Output of a DFT surrogate for materials that may not exist (not calculations).

When Ca5PbSe6 (P42/mnm) is calculated with ML-HSE06 hybrid DFT, the predicted band gap is 2.64 eV.
When Ca3ZnSiGeO8 (Pbcn) is calculated with ML-HSE06 hybrid DFT, the predicted band gap is 5.17 eV.
When Sr5Sb2O2 (Ima2) is calculated with ML-G0W0 with spin-orbit coupling, the predicted band gap is 2.25 eV.
We ran ML-HSE06 hybrid DFT on ZrRuF8 (P21/c) and found that its predicted band gap is 2.80 eV.
When Na4MoH8SeO12 (C2/c) is calculated with ML-HSE06 hybrid DFT, the predicted band gap is 5.17 eV.
We ran ML-G0W0 with spin-orbit coupling on CaCdO2 (R-3m) and found that its predicted band gap is 3.80 eV.
When NaSrCl4 (P2/c) is calculated with ML-HSE06 hybrid DFT, the predicted band gap is 2.71 eV.
We ran ML-HSE06 hybrid DFT on K2USiTe4 (P2/m) and found that its predicted band gap is 1.39 eV.